These calculated values have been blurred a little, so none is exact.

Entry for a bilayer with MgCl$_2$ on top of HfS$_2$ (remark: this method failed a lab check: barrier for holes): approximate r2SCAN+rVV10 with HSE06 band edges VBM of HfS$_2$ relative to MgCl$_2$ = 2.3 eV.
Evaluating the interface segregation energy with respect to a bulk-like site in Al$_{0.5}$Ga$_{0.5}$As for B in place of Al or Ga at the interface of Al0.5Ga0.5As on GaAs(001) (0.78×10¹⁴ per cm²) with approximate DFT (r2SCAN) gives about -0.1 eV.
This section concerns an oxygen divacancy (v$_\text{O}$–v$_\text{O}$) in m-hafnium oxide, whose binding energy (v$_\text{O}^{0}$ + v$_\text{O}^{+}$ -> (v$_\text{O}$–v$_\text{O}$)$^{+}$, positive if bound) in approximate DFT (r2SCAN) is about -0.1 eV.
The approximate r2SCAN+rVV10 with HSE06 band edges functional places the VBM of Bi$_2$Te$_3$ relative to BeTe for a rhombohedral Bi$_2$Te$_3$(0001)/zinc-blende BeTe(110) heterostructure at about 0.23 eV.
Q: What is the approximate r2SCAN+rVV10 with HSE06 band edges VBM of CaSb$_2$O$_6$ relative to CaSnF$_6$ for a trigonal CaSb$_2$O$_6$(11$\bar{2}$0)/rhombohedral CaSnF$_6$(01$\bar{1}$2) heterostructure? A: about 1.7 eV.
With exchange and correlation described by approximate DFT (r2SCAN), the migration barrier within the (1 0 0) plane for Al interstitial migration in monoclinic hafnium oxide (No. 14, q=+3) is about 2.85 eV.
